Estimates, from a fitted model

Columns: ML-estimated volume per atom [Å³]; ML-estimated formation energy [eV/atom]; ML-estimated temperature of fusion [K]; ML-estimated thermal conductivity κ [W/m·K]; ML-estimated modulus of compression [GPa]
R-3c Ba₃YRhO₆ | 15.97 -2.8 1984 1.42 110
Na₆Cd₁₆Ir₇ | 20.5 -0.05 1036 22.3 74
La₆S₂₃ | 23.4 -1.5 1258 1.83 48.4
La₀.₇₅Dy₀.₂₅TiClO₃ | 15.03 -3.4 1722 1.79 93
Eu₃CuTe₃S | 28.8 -1.6 1496 0.99 45.1
Rb3NaV4Li2O13 | 16.06 -2.4 937 1.46 32.0
Al9Ge2RhSm2 | 18.63 -0.52 1401 17.5 88
Rb₃AsS₄ (rubidium tetrathioarsenate) | 31.2 -1.1 913 0.93 17.4